# Properties predicted by machine learning for real and hypothetical materials

Calculations on a Ba antisite on the Ni site (BaNi) in BaNi2(PO4)2 (P2_1/c, no. 14) (growth conditions most conducive to defect formation) with ML-r2SCAN with HSE06 band edges (remark: further charges may be stable) yield an E_form (E_F at midgap) of 2.90 eV. With ML-r2SCAN, we obtain for the interface between Zr5Si3 and AlAs(001) a γ_int of 0.51 J m-2. With ML-r2SCAN+rVV10, we obtain for Li2Sm2Tl4TeSe9 (R3) a heat of formation of -1.01 eV per atom. Calculations on YAlCO (R-3m, no. 166) with an ML model of a calculation of effective masses (r2SCAN on HSE06's structure, without spin-orbit coupling) yield a direction-averaged hole mass of 0.63 m_0.